Task: estimate the ML-r2SCAN with HSE06's shift result for a-(SiO2)0.536(WO3)0.274(B2O3)0.137(P2O5)0.054 (remark: a learned potential made the glass; this method failed a lab check).
Answer: predicted Tauc gap 4.59 eV

Task: estimate the ML-r2SCAN with HSE06's shift result for a-(La2O3)0.37(ZrO2)0.551(Ta2O5)0.08 (remark: a learned potential made the glass; this method failed a lab check).
Answer: predicted Tauc gap 5.14 eV

Task: estimate the ML-r2SCAN with HSE06's shift result for a-Ge21Sb52Te6Se21 (remark: a learned potential made the glass; this method failed a lab check).
Answer: predicted Tauc gap 0.28 eV

Q: What does ML-r2SCAN with HSE06's shift give for a-(Al2O3)0.307(ZrO2)0.575(SiO2)0.118 (remark: a learned potential made the glass; this method failed a lab check)?
A: The predicted Tauc gap is 5.44 eV.

Task: estimate the ML-r2SCAN with HSE06's shift result for amorphous Nb52Al48 oxide (remark: a learned potential made the glass; this method failed a lab check).
Answer: predicted Tauc gap 4.35 eV

Q: What does ML-r2SCAN with HSE06's shift give for a-(Y2O3)0.562(ZrO2)0.359(CaO)0.078 (remark: a learned potential made the glass; this method failed a lab check)?
A: The predicted Tauc gap is 5.27 eV.

Q: What does ML-r2SCAN with HSE06's shift give for amorphous Zr10Se15Si13Te62 (remark: a learned potential made the glass; this method failed a lab check)?
A: The predicted Tauc gap is 0.92 eV.

Q: What does ML-r2SCAN with HSE06's shift give for amorphous Bi oxynitride with 34% N (remark: a learned potential made the glass; this method failed a lab check)?
A: The predicted Tauc gap is 2.19 eV.

Task: estimate the ML-r2SCAN with HSE06's shift result for SiCaPOx glass (Si:Ca:P = 66:32:2) (remark: a learned potential made the glass; this method failed a lab check).
Answer: predicted Tauc gap 6.64 eV

Task: estimate the ML-r2SCAN with HSE06's shift result for a-Zr31Te29S40 (remark: a learned potential made the glass; this method failed a lab check).
Answer: predicted Tauc gap 1.46 eV

Task: estimate the ML-r2SCAN with HSE06's shift result for a-Hf0.64Sc0.28Al0.08O0.404N0.944 (remark: a learned potential made the glass; this method failed a lab check).
Answer: predicted Tauc gap 3.01 eV

Task: estimate the ML-r2SCAN with HSE06's shift result for a-Ge43Si9Te22Se26 (remark: a learned potential made the glass; this method failed a lab check).
Answer: predicted Tauc gap 0.67 eV

Task: estimate the ML-r2SCAN with HSE06's shift result for amorphous Si82Ca18 oxynitride with 28% N (remark: a learned potential made the glass; this method failed a lab check).
Answer: predicted Tauc gap 5.56 eV

Q: What does ML-r2SCAN with HSE06's shift give for a-(SiO2)0.718(P2O5)0.282 (remark: a learned potential made the glass; this method failed a lab check)?
A: The predicted Tauc gap is 7.66 eV.

Task: estimate the ML-r2SCAN with HSE06's shift result for amorphous As19Ge5S37Te39 (remark: a learned potential made the glass; this method failed a lab check).
Answer: predicted Tauc gap 0.94 eV

Task: estimate the ML-r2SCAN with HSE06's shift result for a-Zr22Ge41Te31Se6 (remark: a learned potential made the glass; this method failed a lab check).
Answer: predicted Tauc gap 1.03 eV

Task: estimate the ML-r2SCAN with HSE06's shift result for a-(HfO2)0.491(Al2O3)0.17(TiO2)0.339 (remark: a learned potential made the glass; this method failed a lab check).
Answer: predicted Tauc gap 4.30 eV

Task: estimate the ML-r2SCAN with HSE06's shift result for a-(Al2O3)0.289(MgO)0.403(TiO2)0.255(La2O3)0.054 (remark: a learned potential made the glass; this method failed a lab check).
Answer: predicted Tauc gap 4.64 eV

Q: What does ML-r2SCAN with HSE06's shift give for amorphous Zn85Sn11W4 oxide (remark: a learned potential made the glass; this method failed a lab check)?
A: The predicted Tauc gap is 2.45 eV.

Task: estimate the ML-r2SCAN with HSE06's shift result for a-As17B8Se75 (remark: a learned potential made the glass; this method failed a lab check).
Answer: predicted Tauc gap 1.58 eV

Task: estimate the ML-r2SCAN with HSE06's shift result for amorphous Al40Si33P19B8 oxide (remark: a learned potential made the glass; this method failed a lab check).
Answer: predicted Tauc gap 6.94 eV

Q: What does ML-r2SCAN with HSE06's shift give for a-(TiO2)0.71(Nb2O5)0.161(La2O3)0.129 (remark: a learned potential made the glass; this method failed a lab check)?
A: The predicted Tauc gap is 4.20 eV.

Q: What does ML-r2SCAN with HSE06's shift give for amorphous Si65Sn19Zr16 oxynitride with 73% N (remark: a learned potential made the glass; this method failed a lab check)?
A: The predicted Tauc gap is 3.23 eV.

Q: What does ML-r2SCAN with HSE06's shift give for a-(Al2O3)0.252(ZrO2)0.504(Ga2O3)0.187(SrO)0.058 (remark: a learned potential made the glass; this method failed a lab check)?
A: The predicted Tauc gap is 5.29 eV.

Q: What does ML-r2SCAN with HSE06's shift give for a-(La2O3)0.397(TiO2)0.413(Lu2O3)0.19 (remark: a learned potential made the glass; this method failed a lab check)?
A: The predicted Tauc gap is 4.60 eV.

Task: estimate the ML-r2SCAN with HSE06's shift result for a-As45P29Se26 (remark: a learned potential made the glass; this method failed a lab check).
Answer: predicted Tauc gap 1.10 eV

Q: What does ML-r2SCAN with HSE06's shift give for a-Zr53Ta30S17 (remark: a learned potential made the glass; this method failed a lab check)?
A: The predicted Tauc gap is 2.87 eV.

Q: What does ML-r2SCAN with HSE06's shift give for a-As3Sb41Te24Se32 (remark: a learned potential made the glass; this method failed a lab check)?
A: The predicted Tauc gap is 0.92 eV.

Q: What does ML-r2SCAN with HSE06's shift give for a-Si11As47Te42 (remark: a learned potential made the glass; this method failed a lab check)?
A: The predicted Tauc gap is 0.82 eV.

Task: estimate the ML-r2SCAN with HSE06's shift result for a-(BaO)0.78(La2O3)0.22 (remark: a learned potential made the glass; this method failed a lab check).
Answer: predicted Tauc gap 3.93 eV

Task: estimate the ML-r2SCAN with HSE06's shift result for amorphous Ti62Mg24Si14 oxide (remark: a learned potential made the glass; this method failed a lab check).
Answer: predicted Tauc gap 4.23 eV

Task: estimate the ML-r2SCAN with HSE06's shift result for a-Si0.68Al0.32O0.534N0.871 (remark: a learned potential made the glass; this method failed a lab check).
Answer: predicted Tauc gap 4.96 eV